tetragonal LaMn2Cu2 (P4/nmm) / ML-DFT-r2SCAN / interband contribution to ε_2 at 2 eV 16.1